Estimates from a network trained on simulations for possibly hypothetical materials (not calculations):

monoclinic La2Hf6Pd4Au9 intermetallic [C2/m] by ML-r2SCAN => plasma frequency 2.67 eV
rhombohedral Sc4IrAu2Ag intermetallic [R-3m] by ML-r2SCAN => plasma frequency 4.62 eV
hexagonal Ti6MnAl2 intermetallic [P-62m] by ML-r2SCAN => plasma frequency 2.18 eV
tetragonal Ti8PtAg3 intermetallic [P4/mmm] by ML-r2SCAN => plasma frequency 3.32 eV
orthorhombic Ba6ErGa5Ni intermetallic [Amm2] by ML-r2SCAN => plasma frequency 1.81 eV
hexagonal yttrium germanide Y5Ge3 [P63/mcm] by ML-r2SCAN => plasma frequency 1.66 eV
orthorhombic CaLa3Ru intermetallic [Pmmm] by ML-r2SCAN => plasma frequency 2.42 eV
orthorhombic Sc2Ag3Ni2 intermetallic [Cmmm] by ML-r2SCAN => plasma frequency 4.26 eV
cubic HfSc3IrRu4W [F-43m] by ML-r2SCAN => plasma frequency 3.60 eV
hexagonal Mg2Zr3Au3 intermetallic [P63/mcm] by ML-r2SCAN => plasma frequency 2.41 eV
CuPd5Mg4 [C2/m] by ML-r2SCAN => plasma frequency 5.94 eV
Pd2PtGe [I4/mmm] by ML-r2SCAN => plasma frequency 4.63 eV
hexagonal Y3Tl intermetallic [P63/mmc] by ML-r2SCAN => plasma frequency 2.38 eV
tetragonal Zr4Zn5CuB2Pt6 [P4/mmm] by ML-r2SCAN => plasma frequency 3.55 eV
tetragonal MgMoTi2 intermetallic [P4/mmm] by ML-r2SCAN => plasma frequency 3.65 eV
orthorhombic La3Zn2 intermetallic [Immm] by ML-r2SCAN => plasma frequency 3.20 eV
tetragonal La4NiAg3 intermetallic [P4/mmm] by ML-r2SCAN => plasma frequency 4.42 eV
orthorhombic lanthanum tin nitride La7Sn3N2 [Cmmm] by ML-r2SCAN => plasma frequency 2.67 eV
tetragonal La3Lu4Al6Cu3Pd6 [P4/mmm] by ML-r2SCAN => plasma frequency 3.52 eV
La3InSn4 [Fmm2] by ML-r2SCAN => plasma frequency 2.25 eV
cubic barium germanide Ba4Ge3 [I-43d] by ML-r2SCAN+rVV10 => plasma frequency 1.15 eV
orthorhombic Y2PtSn4 intermetallic [Amm2] by ML-r2SCAN => plasma frequency 3.87 eV
Y2Ni4CuF3 [P-4m2] by ML-r2SCAN => plasma frequency 2.89 eV
hexagonal scandium aluminum oxide Sc6AlO2 [P-62m] by ML-r2SCAN => plasma frequency 2.13 eV
monoclinic strontium silver silicide SrAg3Si2 [C2/m] by ML-r2SCAN => plasma frequency 4.15 eV
tetragonal Cu2MgSbS4 [I-42m] by ML-r2SCAN => plasma frequency 1.65 eV
trigonal CaLa3Ce4Cu4 intermetallic [P3m1] by ML-r2SCAN => plasma frequency 1.81 eV
orthorhombic SmMgTl intermetallic [Pmm2] by ML-r2SCAN => plasma frequency 1.95 eV
monoclinic Ta5Mo11 intermetallic [Pm] by ML-r2SCAN => plasma frequency 6.56 eV
HfZr8Co2 [Pmmm] by ML-r2SCAN => plasma frequency 2.45 eV
Ca24Ga6Sn2As [Amm2] by ML-r2SCAN => plasma frequency 1.32 eV
trigonal Si2Cu [P3121] by ML-r2SCAN => plasma energy in r2SCAN 3.95 eV